Note: every value here is a machine-learned estimate of the named method's result; none was calculated or measured. Some random noise has been added.

For reference, the surrogate HSE06 binding energy (energy released when two neutral defects form a neutral pair) for the nearest-neighbour configuration of Cu occupying one Ga site and a single Ag atom replacing Ga in GaAs (F-43m) is about 0.1 eV.
In this work, the complex binding energy (sum of the two neutral formation energies minus that of the neutral pair) for the nearest-neighbour pair of a single Ru atom replacing Cu and the V_O defect in cuprite Cu2O at the surrogate HSE06 level is 1.18 eV.
In the surrogate HSE06 description of the F interstitial adjacent to Re on the Ti sublattice in tetragonal SrTiO3, the complex binding energy (sum of the two neutral formation energies minus that of the neutral pair) is 1.4 eV.
Modelling the 1NN complex of H on the O sublattice with a single Li interstitial in θ-Al2O3 with surrogate HSE06, one finds that the pair dissociation energy (energy needed to split the neutral pair into isolated neutral defects) is about 2.0 eV.
Going by surrogate HSE06, the complex binding energy (sum of the two neutral formation energies minus that of the neutral pair) for the 1NN complex of a single Co interstitial with substitutional As on the Al site in α-Al2O3 should be 1.6 eV.
Property: pair binding strength (energy by which the neutral pair lies below its separate neutral constituents); system: a complex of an interstitial Pt atom and O occupying one Te site at nearest-neighbour separation in CdTe; surrogate HSE06 value: about 0.93 eV.
We report the surrogate HSE06 neutral-pair binding energy for rutile TiO2 containing an extra F atom between lattice sites and a single Co interstitial as nearest neighbours as 3.69 eV.
The entry for wurtzite GaN with a single Cd atom replacing Ga sitting right next to a single As atom replacing N records the surrogate HSE06 neutral complex binding energy as about 0.64 eV.
If surrogate HSE06 is used for the nearest-neighbour pair of substitutional Nb on the Zr site and the vanadium interstitial in ZrO2 (remark: all defects neutral), the resulting defect-pair binding energy is 0.8 eV.
The surrogate HSE06 result for the pair binding energy (neutral charge states, negative if unbound) of the S-on-N substitution next to the Bi_N substitutional defect in wurtzite AlN is 0.1 eV.
[surrogate HSE06] The pair binding strength (energy by which the neutral pair lies below its separate neutral constituents) for the nearest-neighbour configuration of Ni at a site normally held by Si and Cl at a site normally held by C in 4H-SiC is about 4.93 eV.
Surrogate HSE06 predicts the binding energy (separated minus paired, all defects neutral) for P on the S sublattice immediately neighbouring one H atom in place of a host S atom in monolayer WS2 to be about 1.2 eV.
Next is a defect pair in HfZrO4 with Pt at a site normally held by Zr next to a single Na atom replacing Zr, where surrogate HSE06 puts the neutral-pair binding energy at 0.2 eV.
Our surrogate HSE06 estimate of the neutral-pair binding energy (positive when the pair is more stable than its separate neutral parts) for Re on the W sublattice and an added Nb atom on top of the layer side by side in monolayer WS2 is 1.8 eV.
Here the pair binding strength (energy by which the neutral pair lies below its separate neutral constituents) for Sb occupying one O site adjacent to As substituting for O in α-Al2O3 is given by surrogate HSE06 as 2.1 eV.
Method: surrogate HSE06; property: complex binding energy (sum of the two neutral formation energies minus that of the neutral pair); structure: WSe2 (P63/mmc) containing a single Fe atom replacing W and one C atom in an interstitial position as nearest neighbours; value: about 1.66 eV.
